Machine-learning estimates, not calculations

crystal	method	remark	work of separation [J m-2]
monoclinic Pt3Si(10-1)/hexagonal Hf5Si3(10-10) junction	ML-estimated r²SCAN+rVV10	-	5.16
tetragonal CdSnAs2(110)/tetragonal AgInSe2(110) junction	ML-estimated r²SCAN+rVV10	-	1.07
trigonal Ag2BaS2(0001)/tetragonal CuPN2(100) junction	ML-estimated r²SCAN+rVV10	-	1.38
orthorhombic Ru4Si3(001)/tetragonal PaAs2(001) junction	ML-estimated r²SCAN+rVV10	-	2.35
cubic Pd(100)/tetragonal CuInSe2(101) junction	ML-estimated r²SCAN+rVV10	this method failed a lab check: work of separation	2.2
interface between Ti(0001) and HfSi2(101) (C49 structure)	ML-estimated r²SCAN+rVV10	this method has passed no lab check, and failed one on pairs that react	4.34
cubic K(111)/cubic LuS(100) junction	ML-estimated r²SCAN+rVV10	-	0.33
cubic ScAl3(111)/cubic Pd(110) junction	ML-estimated r²SCAN+rVV10	-	4.29